A fitted model's guesses for materials that may not exist.

We ran ML-r2SCAN on Ir2Al (No. 62) and found that its interband imaginary permittivity ε″ at 3 eV is 18.5.
We ran ML-r2SCAN on Ti2NiRu (P4/mmm) and found that its interband imaginary permittivity ε″ at 3 eV is 26.2.
We ran ML-r2SCAN on TaV2Pt8 (No. 12) and found that its interband imaginary permittivity ε″ at 3 eV is 24.7.
We ran ML-r2SCAN on Rh3PdZn4 (No. 139) and found that its interband imaginary permittivity ε″ at 3 eV is 10.7.
When Hf5Cu4Ni (No. 123) is calculated with ML-r2SCAN, the interband imaginary permittivity ε″ at 3 eV is 9.3.
When Rh12P5 (No. 87) is calculated with ML-r2SCAN, the interband imaginary permittivity ε″ at 3 eV is 13.7.
We ran ML-r2SCAN on V2MoPt (No. 123) and found that its interband imaginary permittivity ε″ at 3 eV is 22.5.
When ordered Sr1.5Ca0.5Au3Ni2 (No. 166) is calculated with ML-r2SCAN, the interband imaginary permittivity ε″ at 3 eV is 9.2.
We ran ML-r2SCAN on Zn2SbO6 (No. 136) and found that its interband imaginary permittivity ε″ at 3 eV is 0.85.
We ran ML-r2SCAN on Fe2Si3Zn (No. 194) and found that its interband imaginary permittivity ε″ at 3 eV is 16.3.
When ZnAu6Al (No. 38) is calculated with ML-r2SCAN, the interband imaginary permittivity ε″ at 3 eV is 8.3.
We ran ML-r2SCAN on Pa2Cr4Pt (No. 63) and found that its interband imaginary permittivity ε″ at 3 eV is 20.3.
We ran ML-r2SCAN on MgPd2P (No. 63) and found that its interband imaginary permittivity ε″ at 3 eV is 9.8.
When Sr3Y4S8 (No. 12) is calculated with ML-r²SCAN+rVV10, the interband imaginary permittivity ε″ at 3 eV is 0.272.
We ran ML-r2SCAN on Hf2Pd4In3 (No. 164) and found that its interband imaginary permittivity ε″ at 3 eV is 13.9.
When Y4Rh3Cu (Pmm2) is calculated with ML-r2SCAN, the interband imaginary permittivity ε″ at 3 eV is 12.7.
We ran ML-r2SCAN on Tm2CdGe2 (No. 127) and found that its interband imaginary permittivity ε″ at 3 eV is 18.9.
When Hf3Zr2N2 (No. 12) is calculated with ML-r2SCAN, the interband imaginary permittivity ε″ at 3 eV is 12.8.
We ran ML-r2SCAN on Y4ZnIn3 (No. 123) and found that its interband imaginary permittivity ε″ at 3 eV is 13.6.
We ran ML-r2SCAN on Ti2Nb3Co (No. 166) and found that its interband imaginary permittivity ε″ at 3 eV is 17.9.
We ran ML-r2SCAN on Zr2Si6In (C2/m) and found that its interband imaginary permittivity ε″ at 3 eV is 22.7.
We ran ML-r2SCAN on CrNb2 (No. 65) and found that its interband imaginary permittivity ε″ at 3 eV is 21.3.
When La6Ga2Ag2AsRh3 (No. 7) is calculated with ML-r2SCAN, the interband imaginary permittivity ε″ at 3 eV is 12.9.
We ran ML-r2SCAN on La7Al4In3Au27 (Cmme) and found that its interband imaginary permittivity ε″ at 3 eV is 8.7.